Surrogate-model predictions

| formula | method | remark | result |
|---|---|---|---|
| cubic ScRh3 (111)/orthorhombic Cu2SnTe3 (121) interface | ML-predicted r²SCAN+rVV10 | - | interface separation energy 2.6 J/m² |
| Ir (001) coating on MgF2 (100) | ML-predicted r²SCAN+rVV10 | this method failed a lab check: a work of adhesion's change between two substrates | work of interfacial separation per unit area 0.5 J/m² |
| Ir (001) coating on N-terminated MoN (11−20) | ML-predicted r²SCAN+rVV10 | this method has passed no lab check, and failed one on pairs that react | work of interfacial separation per unit area 2.8 J/m² |
| cubic Cu (100)/orthorhombic CaTiO3 (010) interface | ML-predicted r²SCAN+rVV10 | this method failed a lab check: work of separation | interface separation energy 1.2 J/m² |
| Fdd2 Y3Ge5(010) on P2/c ScNbO4(010) | ML-predicted r²SCAN+rVV10 | this method failed a lab check: work of separation | interface separation energy 1.2 J/m² |
| Sc (0001) coating on NiGe (011) | ML-predicted r²SCAN+rVV10 | this method has passed no lab check, and failed one on pairs that react | work of interfacial separation per unit area 3.7 J/m² |
| cubic NdZn (110)/cubic Y2C3 (110) interface | ML-predicted r²SCAN+rVV10 | - | interface separation energy 1.9 J/m² |
| hexagonal ScB2 (10-11)/orthorhombic BaCeO3 (001) interface | ML-predicted r²SCAN+rVV10 | this method failed a lab check: work of separation | interface separation energy 1.8 J/m² |
| tetragonal SnO (001)/rhombohedral NaHoS2 (10-11) interface | ML-predicted r²SCAN+rVV10 | - | interface separation energy 0.3 J/m² |
| P-3m1 SrMg2Sb2(10-11) on Pnma GaO2H(100) | ML-predicted r²SCAN+rVV10 | - | interface separation energy 0.6 J/m² |
| cubic Ti3AlN (100)/hexagonal Be (10-11) interface | ML-predicted r²SCAN+rVV10 | - | interface separation energy 2.9 J/m² |
| tetragonal Co2B (110)/rhombohedral Y2C (0001) interface | ML-predicted r²SCAN+rVV10 | - | interface separation energy 3.6 J/m² |